Rough figures, taken from calculations and perturbed at random

Formula & Case & Theory & Remark & Location of ε(-2/-4) above the valence band edge [eV] \\
\hline
quartz-type GeO2 & Ge vacancy & approximate HSE06 & v_Ge(-4) may not be converged; v_Ge can rearrange into a lower defect & 4.86 \\